Calculated results with some random noise added

According to approximate HSE, the (Al_Zr + Ga_Zr) complex in monoclinic ZrO2 has a binding energy (positive if they attract) (Al_Zr(0) + Ga_Zr(0) → Al_Zr–Ga_Zr(0)) of 1.21 eV.
According to approximate HSE, Sn on Hf's site next to interstitial O in monoclinic HfO2 [P21/c] has a binding energy (positive if they attract) (Sn_Hf(0) + O_i(0) → Sn_Hf–O_i(0)) of 0.08 eV.